Output of a DFT surrogate for real and hypothetical materials (not calculations):

Within ML-HSE06, KLiHfO3 (Cmcm) is found to have an estimated band-gap energy of 5.86 eV.

the LaSbTe3 (001) surface (P2_1/c) was studied in ML-r²SCAN, where its valence band maximum below the vacuum level equals 5.11 eV.

Within ML-HSE06, Al2Si2O7 (P21/c) is found to have an optical dielectric constant of 2.68.

Within ML-r2SCAN+rVV10 with HSE06 band edges, Sb2S3(100) covered by Ba2ZnSb2(010) is found to have a valence band offset of Ba2ZnSb2 with respect to Sb2S3 of 1.45 eV.

Within ML-HSE06, the (110) surface of CaC2S4 (Pmna) (from the bulk band edges) is found to have a valence band maximum below the vacuum level of 6.96 eV.

monolayer PtTe2 on Cd(10-10) was studied in ML-r2SCAN+rVV10, where its work of adhesion W_adh for rigid separation equals 0.52 J/m^2.

Within ML-r²SCAN, Fr3CeB3F16 (C2/m) is found to have a hole effective mass mh* of 21.7 m_e.

the interface between CaSi and 4H-SiC(000-1) was studied in ML-r2SCAN with HSE06 band edges (remark: this method failed a lab check), where its ΦBn equals 2.42 eV.